Estimates from a network trained on simulations (not first-principles results).

According to ML-r2SCAN+rVV10, SrSn₂Se₃ (strontium tin selenide) in Pmc2₁ has a hole density of states mass of 0.66 m_e. According to ML-r2SCAN, K₃Cu₂BiO₆ (potassium copper bismuth oxide) in P1̄ has a hole density of states mass of 12.0 m_e. At the ML-r2SCAN level, DyNiSb (dysprosium nickel antimonide) in F4̄3m shows a hole density of states mass of 1.03 m_e. According to ML-r2SCAN+rVV10, SnPbCuRh₂Zr₂Li in R3m has a hole density of states mass of 2.80 m_e. At the ML-r2SCAN+rVV10 level, CuAl₃NbTa₂O₁₄ in Amm2 shows a hole density of states mass of 2.41 m_e. At the ML-r2SCAN level, Cs₂BaNb₂O₇ (cesium barium niobium oxide) in C2/m shows a hole density of states mass of 6.6 m_e. According to ML-r2SCAN+rVV10, C₁₆Cl₁₂FWO₂S in P1̄ has a hole density of states mass of 8.3 m_e. According to ML-r2SCAN, LaGeSe in Pnma has a hole density of states mass of 1.86 m_e. According to ML-r2SCAN+rVV10, Rb₃Tb₂DyS₆ (rubidium terbium dysprosium sulfide) in C2/m has a hole density of states mass of 1.79 m_e. At the ML-r2SCAN level, Pb₃BeBrF₉ in P3m1 shows a hole density of states mass of 9.9 m_e. According to ML-r2SCAN+rVV10, C₈H₁₂N₂O₄S₂Mg in P2₁ has a hole density of states mass of 8.2 m_e. At the ML-r2SCAN+rVV10 level, Sb₄SiS₈ in F4̄3m shows a hole density of states mass of 3.9 m_e.